To the reader: each result here is what a machine-learned model estimates the named functional would give, not a calculation or measurement. Some random noise has been added.

The surrogate r2SCAN+rVV10 prediction for the relaxed separation energy per unit area of K(110) on TiAl-ended antiperovskite-type Ti3AlC(001) with 1.71 ML of C between them (remark: this method has passed no lab check, and failed one on pairs that react) is 0.6 J/m2.
With the surrogate HSE06 functional, the complex binding energy (sum of the two neutral formation energies minus that of the neutral pair) for substitutional vanadium in the first coordination shell of the Ti interstitial in silicon works out to about 1.81 eV.
If you need the neutral-pair binding energy (positive when the pair is more stable than its separate neutral parts) for interstitial Ru and a single Mn atom replacing Ca side by side in fluorite CaF2, surrogate HSE06 gives about 3.84 eV.
Surrogate r2SCAN predicts the segregation energy (best interface site versus semiconductor bulk, negative values favour pile-up) for one N atom in an interstitial position at an interface site in the amorphous Ho2Si2O7/Si(001) stack (remark: an idealized interface; a learned potential made the glass) to be 0.20 eV.
In the case of the Li interstitial at the buried interface of La2Ni3-covered Si(110) (remark: an idealized interface), the bulk-to-interface transfer energy (dopant energy at the best interface site minus that in the semiconductor) from surrogate r2SCAN is about -0.4 eV.
Going by surrogate HSE06, the pair dissociation energy (energy needed to split the neutral pair into isolated neutral defects) for Ni at an interstitial site and F on the Ge sublattice side by side in germanium should be 1.91 eV.
For a single Nb interstitial located at the SiGe(001)/ZrGe (FeB type) boundary (remark: an idealized interface), the bulk-to-interface segregation energy expected from surrogate r2SCAN is -2.84 eV.
